CHfY (P3m1, No. 156), neutral C vacancy defect by ML-r2SCAN → ΔM_tot per vacancy 0.003 Bohr magnetons
CuNiSr₆ (P3̄1c, No. 163) by ML-r2SCAN → reflectivity (550 nm) 61.7 %
Co₅MnSc₄ (P4/mmm, No. 123) by ML-r2SCAN → density of states at the Fermi level 0.384 per eV per atom
BaNaSSe₂Y (Pmmn, No. 59) by ML-r2SCAN+rVV10 → lattice vibrational free energy at 100 K 21.2 meV atom⁻¹
P42/mnm MgH2(110) on I-42d CuGaTe2(103) by ML-r2SCAN+rVV10 → interface dipole -0.64 eV
NiPt4Cu2 (R-3m) by ML-r2SCAN → elastic constant C12 167 GPa
CuYZn (Fdd2, No. 43) by ML-r2SCAN → reflectivity (550 nm) 61.7 %
Cu2BeSnS4 (I-42m) by ML-r2SCAN → maximum longitudinal piezoelectric stress coefficient 0.14 C/m²
AgCuSn₄ (C2/c, No. 15) by ML-r2SCAN → reflectivity (650 nm) 77.9 %
CaGa₅Pd₂ (Immm, No. 71) by ML-r2SCAN → ε2 at 5 eV excluding the intraband (Drude) term 6.15
CaSiAs2 (I-42d) by ML-r2SCAN+rVV10 shifted to the HSE06 gap → ideal solar cell efficiency η (thickness L = 0.5 μm, direct absorption) 10.7 %
Ca₂O₇V₂ (P2₁/c, No. 14) by ML-r2SCAN shifted to the HSE06 gap → 589 nm absorption coefficient due to k-conserving transitions 0.0 per μm
Al(001)–litharge-structured SnO(001) interface by ML-r2SCAN+rVV10 (remark: this method failed a lab check) → contact angle θ 122 deg
Au₂Pd₅Ta (I4/mmm, No. 139) by ML-r2SCAN → total DOS at the Fermi energy 0.344 per eV per atom
CoSi₃ (Cmmm, No. 65) by ML-r2SCAN → atomization energy per atom 4.78 eV per atom
Mg3ZnSe4 (Pmn21) by ML-r2SCAN → largest squared electromechanical coupling factor for thickness-shear vibration 4.0 %
CaCuS₃V (P2₁/m, No. 11) by ML-r2SCAN+rVV10 → width of the largest phonon bandgap 4 1/cm
Nb₁₂Sn₃V (Pmmm, No. 47) by ML-r2SCAN → ε2 at 0.75 eV excluding the intraband (Drude) term 75
C10H8I3InO2 (P-1) by ML-r2SCAN+rVV10 → energy separation between the two highest valence bands 0.052 eV
BaGePtSr (R3m, No. 160) by ML-r2SCAN+rVV10 → absorption cross section per particle volume (C_abs/V) for a small sphere immersed in water, 400 to 700 nm 38.6 μm²/μm³
Ac₂BBa₃O₁₂Sb₃ (P1, No. 1) by ML-r2SCAN with spin–orbit coupling → r2SCAN+SOC band gap 2.62 eV
Ca₄Ga₃Pd₂ (C2/m, No. 12) by ML-r2SCAN → maximum plasma frequency 4.02 eV
B₂Fe₂NNi₅Pr (P6/mmm, No. 191) by ML-r2SCAN → reflectivity (633 nm) 56.0 %
Cr₂S₅Zn₂ (P6̄m2, No. 187) by ML-r2SCAN+rVV10 → estimated minimum direct energy gap 0.75 eV
Ca₂Ir₂O₇Zn (P4̄2₁m, No. 113) by ML-r2SCAN → αe 3.06
InAlTe2ICl (P3m1) by ML-HSE06 → estimated spin-orbit-corrected direct band-gap energy 1.84 eV
Cu₆Mg₂Ru (C2/m, No. 12) by ML-r2SCAN → ε2 at 0.75 eV excluding the intraband (Drude) term 57
SmPO4 (I41/amd) by ML-r2SCAN → IIR of the strongest band 2223 km/mol
Nb₃O₈Sr (C2/m, No. 12) by ML-r2SCAN+rVV10 → net magnetic moment μ 0.002 Bohr magnetons per atom
F₂KLi (C2/c, No. 15) by ML-r2SCAN with spin–orbit coupling → valence-band spin-splitting coefficient α 0.0000 eV Å
Al₂As₃In (Cc, No. 9), In-site Sn by ML-HSE06 (remark: further charges may be stable) → (0/-) defect level below the bottom of the conduction band 0.08 eV
WPd9In2 (P4/mmm) by ML-r2SCAN → reflectivity (633 nm) 65.3 %